Estimated by a model fitted to DFT

SiC, Li_C-V_C pair with charge +1, 3C; ML-r2SCAN; kinetic barrier to long-range diffusion 4.91 eV
2H-AlN, Fe_Al-Y_Al pair; surrogate HSE06 (remark: shallow levels aren't counted); +1/0 ionization level above the VBM 0.55 eV
InGaAs2 in P-4m2, migration of interstitial Pt, ordered zinc-blende, charge +2; ML-predicted r2SCAN; rate-limiting migration barrier 0.69 eV
silicon, nearest-neighbor pair of interstitial Cl and substitutional Al on the Si sublattice; surrogate HSE06; binding energy with pair and constituents neutral 2.07 eV
θ-Al2O3, V_Al defect directly beside the C-on-O substitution; ML-estimated HSE06; stabilization energy of the pair in C_O(+4) + v_Al(0) → C_O–v_Al(+4) 7.19 eV
bixbyite In2O3, complex of lanthanum substituting for indium and lithium replacing an indium atom; ML-HSE06; complex binding energy, La_In(0) + Li_In(-1) → La_In–Li_In(-1) 0.56 eV
HfSiO4 in I41/amd, nearest-neighbor pair of a silicon interstitial and substitutional zirconium on the silicon sublattice; ML-HSE06 (remark: shallow levels aren't counted); location of ε(+4/+2) above the valence band edge 3.51 eV
Si2N2O in Cmc21, interstitial Ar diffusion, orthorhombic, charge -2; surrogate r2SCAN; hopping barrier for long-range diffusion 1.16 eV